Estimates, from a fitted model

# ML-estimated band gap energy [electron-volts]; ML-estimated thermal conductivity [W/(m K)]; ML-estimated isotropic shear modulus [gigapascals]; ML-estimated high-frequency permittivity; ML-estimated static dielectric constant
HfTl$_{1.97}$Cu$_{0.03}$PbSe$_4$ | 1.0 0.454 17.3 11.2 74
Na2O0.1Se0.9 | 2.2 3.17 15.8 3.60 8.0
AgSe$_2$ | 0.9 5.9 15.7 11.0 14.9
H$_{12}$Mn$_{0.9}$Na$_3$O$_6$S$_4$V$_{0.1}$ | 2.8 1.48 9.5 2.84 5.8
LiIn$_{1.7}$Ga$_{0.3}$CuSe$_4$ | 1.5 2.27 19.2 6.4 10.1
Eu$_{0.48}$O$_4$VY$_{0.52}$ | 3.2 5.4 48.0 3.90 11.1
InAl$_7$As$_8$ | 2.2 15.2 39.7 8.5 10.6
Eu$_{0.4}$Sr$_{0.6}$HgSnS$_4$ (Ama2, orthorhombic) | 2.1 0.57 18.0 6.0 14.4
ScAs$_2$S$_3$ | 1.7 2.39 17.9 7.5 13.8
Sr0.94Mn0.81Te0.67P0.5O6 (P312) | 2.4 1.99 42.0 3.60 11.0
Ti0.99Sb0.01O2 | 3.2 7.2 101 6.2 59
TaBrSe$_2$O$_7$ | 3.8 2.07 22.4 3.87 17.0
Cs2Sn3CdO8 (P212121) | 3.3 1.87 33.0 3.35 10.3
RbScS$_{1.9}$O$_{0.1}$ | 3.1 2.09 32.7 4.99 13.3
CsCrSe$_2$ | 1.3 1.38 25.0 6.9 10.7
Li$_{0.15}$Zn$_{0.8}$Ge$_{1.2}$Ga$_{0.85}$N$_3$ | 3.2 13.9 97 4.94 9.9
CsHo$_9$(Mn$_2$S$_9$)$_2$ | 2.0 1.48 28.4 5.8 13.6
Cs$_3$Hg$_2$Br$_7$ | 3.3 0.326 5.2 3.21 9.7
Cd1 Ge1 Se4 Sr1 | 2.5 0.80 17.7 6.0 11.0
Cs2Cu3AlS4 | 2.7 0.76 19.1 4.83 8.8
LaScFe2O6 | 2.0 4.54 81 5.3 28.0
TaAg$_3$Se$_4$ | 2.3 0.97 9.8 5.3 5.7
HBeN | 5.1 16.2 39.9 2.92 6.3
SrMn$_2$Sb$_2$O$_{11}$ | 2.0 2.69 45.2 4.14 12.4
Rb$_6$Gd$_4$HgB$_6$O$_{19}$ | 4.1 1.43 27.0 3.00 9.4
Ag$_{0.15}$Cu$_{0.85}$InTe$_2$ | 1.0 2.38 18.7 9.7 12.3
CsSn$_{0.9}$Ge$_{0.1}$Br$_3$ | 1.8 0.472 8.3 5.5 28.0
La$_3$AsO$_7$ | 4.7 1.95 52 3.86 18.0
Co(GeN)$_3$ | 1.5 7.7 86 9.8 18.0
Nd$_4$Fe(SbS$_5$)$_2$ (Pbcm, orthorhombic) | 0.9 0.90 28.5 8.1 25.0
K$_3$TaSe$_4$ | 2.7 0.90 6.9 4.03 7.6
Zn$_{0.2}$Mn$_{0.8}$Ga$_2$Se$_4$ | 2.5 2.41 21.6 6.5 10.0